Estimated by a model fitted to DFT

B2 TbMg(100) grown on tetragonal Mn2Au(001) by ML-r2SCAN+rVV10 => work of separation W_sep 2.9 J/m²
body-centered tetragonal In(101) grown on cubic RbF(100) by ML-r2SCAN+rVV10 (remark: this method failed a lab check: work of separation) => work of separation W_sep 0.3 J/m²
Cu(001) on Zr-ended CaZrO3(010) (orthorhombic perovskite structure) by ML-r2SCAN+rVV10 (remark: this method failed a lab check: a work of adhesion's change between two substrates) => work of separation W_sep 1.3 J/m²
bcc Li(110) grown on orthorhombic Li2PdO2(011) by ML-r2SCAN+rVV10 (remark: this method failed a lab check: work of separation) => work of separation W_sep 1.1 J/m²
KTaO3(110) covered by Pt3Sn(111) by ML-r2SCAN+rVV10 (remark: this method failed a lab check: a work of adhesion's change between two substrates) => work of separation W_sep 0.7 J/m²
P-3m1 CaZn2As2(10-11) on Pnnm OsAs2(010) by ML-r2SCAN+rVV10 => work of separation W_sep 0.7 J/m²
hexagonal Mo2GaC(0001) grown on cubic CdTe(111)A by ML-r2SCAN+rVV10 (remark: this method failed a lab check: work of separation) => work of separation W_sep 2.2 J/m²
orthorhombic CaAg(111) grown on orthorhombic Co2Si(001) by ML-r2SCAN+rVV10 => work of separation W_sep 2.6 J/m²